Within ML-r²SCAN with HSE06's shift, amorphous Nb2O5-TiO2-SiO2 (molar ratio 37.9:33.1:29) (remark: a learned potential made the glass; this method failed a lab check) is found to have an estimated Tauc optical gap of 4.2 eV.

Zr2Ru5GaSi2 (space group P4/mbm) was studied in ML-DFT (r2SCAN), where its formation energy equals -0.8 eV atom⁻¹.